Output of a DFT surrogate.

ordered Ba0.5Sr0.5Zn2 in Immm, orthorhombic, (105)-oriented surface; an ML model of the study of adsorption in HSE06 (starting from r²SCAN's structures); hybrid-DFT (HSE06) adsorption energy for *H: -0.38 eV
MnSr2Y5 in Pbam, orthorhombic, (100)-oriented surface; ML-r²SCAN+rVV10; E_vac − E_F: 2.80 eV
RhCoBiO6 in P312, trigonal; ML-r²SCAN+U; E_form: -1.01 eV per atom
W2Na2O7 in P21/m, monoclinic, (012)-oriented surface; ML-r²SCAN+U+rVV10; ionisation energy: 7.37 eV
YAlSiTe in P-3m1, (0001) surface; ML-r²SCAN+rVV10; surface formation energy: 0.12 J/m^2
SrAs2Si in R-3m, rhombohedral; ML-r2SCAN meta-GGA; bulk resistivity at room temperature: 67 μΩ·cm
Ag10Si4O13 in P-1, triclinic, C_Si; ML-HSE06 hybrid DFT (remark: further charges may be stable); E(+/0) - E_VBM: 0.45 eV
PbZrO3/Sr0.5Ba0.5HfO3 interface (substrate: SrHfO3(001)); an ML model of a dielectric-dependent hybrid + SOC (remark: this method failed a lab check); valence band offset (PbZrO3 relative to Ba0.5Sr0.5HfO3): 1.25 eV